Estimates, from a fitted model

Columns: ML-estimated high-frequency dielectric constant; ML-estimated volume per atom [Å³ per atom]; ML-estimated Debye temperature [K]; ML-estimated total thermal conductivity [W/m·K]; ML-estimated formation enthalpy per atom [eV per atom]
FeTe0.89S0.11 [P4/nmm] is 13 21 194 2.7 -0.18
Ca3V2O6 is 4.6 11.8 524 4.4 -3.0
SmAlS3 is 6.8 20 348 1.3 -1.9
Cu1.92O0.9N0.1728F0.0072 is 6.3 13.2 214 2.5 -0.43
In2NiSe4 is 8 25 184 2.4 -0.56
YBaAsO is 6.9 24 274 2.3 -2.5
BaY6Ag2S11 is 5.8 24 273 1.3 -2.0
Ho3V3P6Ru2O30 is 3.6 12.3 458 2.8 -2.6
SrYb2Ta2Se9 is 9 25 186 0.70 -1.4
FeI0.22Br1.78 is 4.0 27 155 1.3 -0.78
ordered Al0.5In0.5N is 5.1 12.6 557 28 -0.8
Cu0.07In0.93Cr2Se4 is 10 22 227 1.9 -0.68
Cd3Pd2Se7 is 10 24 181 1.5 -0.43
Zn5CdS is 10 18.4 260 10 -0.24
Al0.41In0.05Ga0.54P is 8 21 448 18 -0.60
Cd3FeMg9Te13 is 5.7 32 179 1.8 -0.8
K5Rh3F14 [P4/mnc] is 2.4 14.8 290 1.5 -2.5
Pb2Cu(IO)2 is 6.5 25 135 0.79 -0.9
Ba4Zn2Br6O3 is 3.4 27 181 0.9 -2.4
NiAs2S4 is 8 20 236 2.6 -0.31
N0.5Sb0.5 is 10 16.9 305 12 0.20
GaTlO2 is 4.6 15.9 242 2.6 -1.6
Ga2V6W3O27 is 4.3 14.4 373 2.4 -2.2
PbCl1.7Br0.3 is 4.9 27 143 0.47 -1.2